| Crystal | Theory | Remark | n-type Schottky barrier [eV] |
|---|---|---|---|
| Bi2Se3 monolayer supported on Al(100) | ML-r2SCAN+rVV10 with HSE06 band edges | this method failed a lab check | -0.8 |
| phosphorene monolayer supported on Cu(111) | ML-r2SCAN+rVV10 with HSE06 band edges | this method failed a lab check | 0.5 |
| monolayer TiS3 on Cu(111) | ML-r2SCAN+rVV10 with HSE06 band edges | this method failed a lab check | 0.2 |
| ZrS3 monolayer supported on Al(100) | ML-r2SCAN+rVV10 with HSE06 band edges | this method failed a lab check | 0.1 |
| monolayer BiOI on TiSe2 | ML-r2SCAN+rVV10 with HSE06 band edges | this method failed a lab check | 0.6 |
| SnSe2 monolayer supported on Ta(110) | ML-r2SCAN+rVV10 with HSE06 band edges | this method failed a lab check | 0.6 |
| antimonene monolayer supported on Pt(110) | ML-r2SCAN+rVV10 with HSE06 band edges | this method failed a lab check | 1.0 |
| SnS2 monolayer supported on Y(0001) | ML-r2SCAN+rVV10 with HSE06 band edges | this method failed a lab check | 0.7 |